ML estimates for possibly hypothetical materials:

With ML-r²SCAN+rVV10, we obtain for LaAs4Te5 (Immm) an absorptive part of the interband relative permittivity at 1 eV of 50.4. With ML-r²SCAN, we obtain for Hf2AlN (R-3m) an absorptive part of the interband relative permittivity at 1 eV of 25.0. Calculations on Y15Sc5In9Cu6 (I4/mcm) with ML-r²SCAN yield an absorptive part of the interband relative permittivity at 1 eV of 39.9. With ML-r²SCAN+rVV10, we obtain for Ca2Pd3SnSb4 (P-4m2) an absorptive part of the interband relative permittivity at 1 eV of 20.4. With ML-r²SCAN, we obtain for HfSnSb (P4/nmm) an absorptive part of the interband relative permittivity at 1 eV of 16.6. Calculations on Tm4HfN5 (I4/m) with ML-r²SCAN yield an absorptive part of the interband relative permittivity at 1 eV of 1.04. With ML-r²SCAN, we obtain for Sc2CoNi (P-1) an absorptive part of the interband relative permittivity at 1 eV of 33.8. Calculations on SrNiSn2Te5 (C222) with ML-r²SCAN yield an absorptive part of the interband relative permittivity at 1 eV of 17.7. With ML-r²SCAN, we obtain for LaPdAl3 (Pnma) an absorptive part of the interband relative permittivity at 1 eV of 31.3. Calculations on Zr2Mo3Ga (P63/mmc) with ML-r²SCAN yield an absorptive part of the interband relative permittivity at 1 eV of 50.2. With ML-r²SCAN, we obtain for SrCa5Ga3Ru (P63mc) an absorptive part of the interband relative permittivity at 1 eV of 28.3. Calculations on BaCuPtO6 (P312) with ML-r²SCAN yield an absorptive part of the interband relative permittivity at 1 eV of 6.6. Calculations on Zr2Cu15P3Pd14 (P4/mmm) with ML-r²SCAN yield an absorptive part of the interband relative permittivity at 1 eV of 40.7. Calculations on TiVC (P-62m) with ML-r²SCAN yield an absorptive part of the interband relative permittivity at 1 eV of 34.0. Calculations on Mn5Ni8Sn3 (R-3m) with ML-r²SCAN yield an absorptive part of the interband relative permittivity at 1 eV of 12.9. Calculations on Tb2Li3Ge2 (C2/m) with ML-r²SCAN yield an absorptive part of the interband relative permittivity at 1 eV of 15.8. With ML-r²SCAN, we obtain for La2Sc6Sn2Pt5 (Aea2) an absorptive part of the interband relative permittivity at 1 eV of 29.1. With ML-r²SCAN, we obtain for Sc2ThN3 (P-3m1) an absorptive part of the interband relative permittivity at 1 eV of 6.6. Calculations on YbCo4Sn8 (I4/mmm) with ML-r²SCAN yield an absorptive part of the interband relative permittivity at 1 eV of 34.9. With ML-r²SCAN, we obtain for Ti2GeAl3 (P63/mmc) an absorptive part of the interband relative permittivity at 1 eV of 40.3. With ML-r²SCAN, we obtain for YMg11Rh (C2/m) an absorptive part of the interband relative permittivity at 1 eV of 39.2. With ML-r²SCAN+rVV10, we obtain for Sr6Ca3Mg8In2Cu4 (Cmcm) an absorptive part of the interband relative permittivity at 1 eV of 32.9. Calculations on Mg4Pd3Sb4 (P-43m) with ML-r²SCAN yield an absorptive part of the interband relative permittivity at 1 eV of 17.5. Calculations on Tm2AuSn6 (Cmmm) with ML-r²SCAN yield an absorptive part of the interband relative permittivity at 1 eV of 49.3. With ML-r²SCAN, we obtain for Sc6PN5 (C2/m) an absorptive part of the interband relative permittivity at 1 eV of 2.84. With ML-r²SCAN+rVV10, we obtain for La3Ta2GaTe6 (C2/m) an absorptive part of the interband relative permittivity at 1 eV of 8.4. Calculations on Sc2Rh5Ir (Pm) with ML-r²SCAN yield an absorptive part of the interband relative permittivity at 1 eV of 61. Calculations on Ru3PdIn4 (Pmmm) with ML-r²SCAN yield an absorptive part of the interband relative permittivity at 1 eV of 20.2. Calculations on Sc3Al11 (Immm) with ML-r²SCAN yield an absorptive part of the interband relative permittivity at 1 eV of 54.5. With ML-r²SCAN, we obtain for LaHfScTl2Ni10 (P2/m) an absorptive part of the interband relative permittivity at 1 eV of 49.4. With ML-r²SCAN, we obtain for ordered Sr0.5Ba0.5IrGe (P4mm) an absorptive part of the interband relative permittivity at 1 eV of 15.2. With ML-r²SCAN, we obtain for Nb3Ir2Zn (R-3m) an absorptive part of the interband relative permittivity at 1 eV of 44.4.